Learned estimates of DFT results for materials that may not exist (not first-principles results).

ML-r2SCAN predicts that Sc3Se22Sn15 (Fd-3m, cubic) has a G of 16 GPa.
ML-r2SCAN predicts that LiNbO10Ru2Sr2 (C2/m, monoclinic) has a G of 59 GPa.
ML-r²SCAN+rVV10 gives Ba4Cs2Sn29Zn5 (R3, rhombohedral) a G of 21 GPa.
ML-r2SCAN gives GaO5ScSi (P4mm, tetragonal) a G of 71 GPa.
ML-r²SCAN+D4 gives Cl5FHg2Nb4Se3 (P-1, triclinic) a G of 12 GPa.
ML-r2SCAN gives AsBiGaN6 (P-31c, trigonal) a G of 77 GPa.
ML-r2SCAN predicts that Be5P4PdRh4Sc2 (P21/m, monoclinic) has a G of 77 GPa.
ML-r2SCAN predicts that AlLiS4Sn (I-4, tetragonal) has a G of 17 GPa.